A fitted model's guesses for materials that may not exist (not calculations):

[ML-r2SCAN+rVV10 and r2SCAN] K2Ba9B3As3S25 [Cm]: electron-polaron binding energy Eb = 71 meV